Note: every value here is a machine-learned estimate of the named method's result; none was calculated or measured. Some random noise has been added.

Going by estimated HSE06, the defect-pair binding energy for orthorhombic Si2N2O containing the Co_i defect and interstitial Li as nearest neighbours (remark: all defects neutral) should be about 1.2 eV.
For the association energy (energy released on pairing, with all species neutral) for the Bi-on-Zn substitution as a nearest neighbour of Ni on the Zn sublattice in zinc-blende ZnSe, the estimated HSE06 value is about 1.51 eV.
For the nearest-neighbour configuration of an interstitial Hf atom and Bi occupying one O site in rhombohedral LaAlO3, estimated HSE06 gives the pair stabilization energy (energy saved by combining two neutral defects into a neutral complex) as 5.0 eV.
For the pair dissociation energy (energy needed to split the neutral pair into isolated neutral defects) for Sr on the W sublattice directly beside P on the Se sublattice in monolayer WSe2, the estimated HSE06 value is 0.6 eV.
According to estimated HSE06, the pair binding energy (energy of the isolated neutral defects minus that of the neutral pair) for the nearest-neighbour pair of an extra Ag atom on the monolayer and Ta substituting for W in monolayer WS2 equals 1.9 eV.
With exchange and correlation described by estimated HSE06, the neutral-pair binding energy (positive when the pair is more stable than its separate neutral parts) for a defect pair in cuprite Cu2O with Pt at a site normally held by Cu next to the Cu vacancy is 1.6 eV.
According to estimated HSE06, the pairing energy (isolated neutral defects minus neutral pair, positive if bound) for the first-neighbour pair formed by one H atom in place of a host O atom and the Hf_i defect in Al2O3 (C2/m) equals 1.51 eV.
What does estimated HSE06 give for the neutral-pair binding energy of the nearest-neighbour configuration of a single Cr interstitial and one Sn atom in place of a host Ti atom in SrTiO3? 0.6 eV.
The pair binding energy for a vacant B site immediately neighbouring Co at an interstitial site in zinc-blende BAs (remark: all defects neutral), according to estimated HSE06, is about 3.84 eV.
Turning to the nearest-neighbour configuration of interstitial S and a vacancy on the Se sublattice in zinc-blende ZnSe (remark: all defects neutral), the estimated HSE06 defect-defect binding energy amounts to 6.0 eV.
Estimated HSE06 | the nearest-neighbour configuration of F at an interstitial site and an extra Pd atom between lattice sites in SiO2 (P3221) | association energy (energy released on pairing, with all species neutral) | 5.1 eV
In estimated HSE06, the neutral complex binding energy associated with GeO2 (P3121) containing Ni substituting for Ge and W at an interstitial site as nearest neighbours is about 6.88 eV.
For the V_O defect with Co substituting for Ga as its nearest neighbour in Ga2O3 (C2/m) (remark: all defects neutral), the binding energy at the estimated HSE06 level of theory is about -0.17 eV.
The estimated HSE06 data give the neutral binding energy (referenced to the two isolated neutral defects, positive if pairing is favoured) for the Cl_As substitutional defect paired with Si at a site normally held by Ga at nearest-neighbour distance in InGaAs2 as about 0.26 eV.
